| Formula | Functional | Valence band offset ΔE_v (positive if lower in WS2) [eV] |
|---|---|---|
| orthorhombic ZrGeTe4(010) deposited on hexagonal WS2(0001) | ML-r²SCAN+rVV10 with HSE06 band edges | 0.64 |